Estimates from a network trained on simulations for materials that may not exist:

Calculations on O-site Rh (Rh_O) in germanium monoxide (GeO) (#29) (Δμ at the growth limit of lowest defect ΔH_f) with ML-r2SCAN+rVV10 with HSE06 band edges (remark: further charges may be stable) yield a defect formation enthalpy with the Fermi energy at midgap of 2.08 eV.